Surrogate-model predictions

zinc-blende GaP (space group F-43m), In on Ga's site next to Y on Ga's site | ML-HSE06 | binding energy (positive if they attract) (between neutral defects): -0.02 eV